Properties predicted by machine learning (not simulated directly).

Task: estimate the ML-RPBE result for the (010) face of Ga3Sc5 in C2/m, No. 12.
Answer: DFT-RPBE adsorption energy E_ads of S -3.56 eV